compound & symmetry & theory & reflectance (650 nm) [%] \\
\hline
yttrium nickel germanide (Y$_{2}$Ni$_{3}$Ge$_{2}$) & C2/m & ML-r2SCAN & 52 \\
Pr-Th-Co compound PrThCo$_{4}$ & F$\bar{4}$3m & ML-r2SCAN & 61 \\
Ti$_{2}$Sn$_{4}$Sb$_{3}$Au$_{3}$ & P4/mmm & ML-r2SCAN & 66 \\
WPd4Cu & Pmmm & ML-r2SCAN & 64 \\